Estimates from a network trained on simulations (not simulated directly):

With ML-DFT-r2SCAN, we obtain for NbRbB2O6 (110) [Pc] (from the bulk band edges) an ionization potential (IP) of 6.60 eV.